ML estimates for known or invented materials (not calculations)

When F on O's site in HfMo2O8 in C2/c (in the growth that favours it most) is calculated with ML-r²SCAN with HSE06 band edges (remark: further charges may be stable), the formation energy with Fermi level at valence band top (charge -1) is 5.86 eV. We ran ML-r²SCAN with HSE06 band edges on H on O's site in BeO in P42/mnm (in the growth that favours it most) (remark: further charges may be stable) and found that its formation energy with Fermi level at valence band top (charge -1) is 8.70 eV. We ran ML-r²SCAN+rVV10 with HSE06 band edges on Br on Se's site in Mg3TeSe2 in Cc (in the growth that favours it most) (remark: further charges may be stable) and found that its formation energy with Fermi level at valence band top (charge -1) is 4.81 eV. We ran ML-r²SCAN with HSE06 band edges on Cl on O's site in Sr2GeO4 in P21/c (in the growth that favours it most) (remark: further charges may be stable) and found that its formation energy with Fermi level at valence band top (charge -1) is 6.92 eV.